Rough figures, taken from calculations and perturbed at random.

[approximate r2SCAN meta-GGA] The binding energy Eb (Ti_Hf[0] + Y_Zr[0] -> (Ti_Hf-Y_Zr)[0], positive = bound) for an Y–Ti defect pair (Y_Zr–Ti_Hf) in monoclinic ordered Hf0.5Zr0.5O2 (Pc, monoclinic, an ordered alloy) is 0.26 eV.
Within the approximate HSE06 hybrid DFT approximation, the binding energy Eb (Al_Ti[-1] + F_O[+1] -> (Al_Ti-F_O)[0], positive = bound) for a F–Al defect pair (F_O–Al_Ti) in anatase titanium dioxide takes the value 0.5 eV.
For a H–Cl defect pair (H_i–Cl_O) in β-gallium oxide, the binding energy Eb (Cl_O[+1] + H_i[+1] + 2 e⁻ -> (Cl_O-H_i)[0], positive = bound) expected from approximate HSE06 hybrid DFT is about -0.3 eV.
This section concerns La on Hf's site next to S on O's site in monoclinic HfO2 (P21/c) (remark: La_Hf–S_O(+5) may not be converged; the host may rearrange around La_Hf–S_O(+5); the host may rearrange around S_O(+6); S_O(+6) may not be converged; a level of La_Hf–S_O may be missing), whose binding energy Eb (La_Hf[-1] + S_O[+6] -> (La_Hf-S_O)[+5], positive = bound) in approximate HSE06 hybrid DFT is about 1.6 eV.
As for a Ga–C defect pair (Ga_In–C_O) in bixbyite indium oxide, the binding energy Eb (C_O[+2] + Ga_In[0] -> (C_O-Ga_In)[+2], positive = bound) with approximate PBE0 comes out at 0.7 eV.
The approximate HSE06 hybrid DFT number for the binding energy Eb (C_O[+6] + Ta_Hf[+1] -> (C_O-Ta_Hf)[+7], positive = bound) of a Ta–C defect pair (Ta_Hf–C_O) in baddeleyite-type hafnium oxide (remark: C_O–Ta_Hf(+7) may not be converged; the host may rearrange around C_O(+6); C_O(+6) may not be converged) is -2.1 eV.
The binding energy Eb (B_Be[-1] + H_i[-1] -> (B_Be-H_i)[-2], positive = bound) obtained with approximate r2SCAN meta-GGA for a H–B defect pair (H_i–B_Be) in wurtzite beryllium oxide (P6_3mc, hexagonal) is about 0.94 eV.
The binding energy Eb (F_O[+1] + Ti_Hf[-1] -> (F_O-Ti_Hf)[0], positive = bound) for F on O's site next to Ti on Hf's site in HfSiO4 (I41/amd), according to approximate HSE06 hybrid DFT, is about 0.94 eV.
Estimated binding energy Eb (Al_Zn[+1] + Al_Zn[+1] -> (Al_Zn-Al_Zn)[+2], positive = bound) for Al on Zn's site next to Al on Zn's site in wurtzite ZnO (P63mc) (approximate HSE06 hybrid DFT): about -0.43 eV.
The approximate PBE0 result for the binding energy Eb (Si_La[-1] + H_i[-1] -> (Si_La-H_i)[-2], positive = bound) of a H–Si defect pair (H_i–Si_La) in hexagonal lanthanum oxide (P-3m1, trigonal) is 0.09 eV.
Approximate PBE0 | a vacancy–Ca defect pair (Va_Al–Ca_Al) in sapphire (alumina) (remark: Ca_Al–v_Al(+2) can rearrange into a lower defect; the host may rearrange around Ca_Al–v_Al(+2); Ca_Al–v_Al can rearrange into a lower defect; v_Al(+2) can rearrange into a lower defect; the host may rearrange around v_Al(+2); v_Al can rearrange into a lower defect) | binding energy Eb (Ca_Al[0] + Va_Al[+2] -> (Ca_Al-Va_Al)[+2], positive = bound) | 1.38 eV
Approximate r2SCAN meta-GGA binding energy Eb (B_Si[-1] + Sb_Si[+1] -> (B_Si-Sb_Si)[0], positive = bound) for a Sb–B defect pair (Sb_Si–B_Si) in diamond cubic silicon (Fd-3m, cubic): about 0.87 eV.
The approximate PBE0 data give the binding energy Eb (Va_O[0] + H_i[+1] -> (Va_O-H_i)[+1], positive = bound) for a H–vacancy defect pair (H_i–Va_O) in α-alumina (remark: the atom fills the vacancy) as about 3.61 eV.
Note on a Cl–Cl defect pair (Cl_S–Cl_S) in molybdenite (molybdenum disulfide) (P6_3/mmc, hexagonal) (remark: Cl_S–Cl_S(+2) has its parts in two layers): binding energy Eb (Cl_S[+1] + Cl_S[+1] -> (Cl_S-Cl_S)[+2], positive = bound) with approximate r2SCAN meta-GGA is about -0.4 eV.
